Sc6SnAs2Te3 (C2/m) by ML-r²SCAN+rVV10 -> formation enthalpy -1.4 eV/atom
Li3InP2 (Ibam, No. 72) by ML-r2SCAN -> shear modulus of elasticity 28 GPa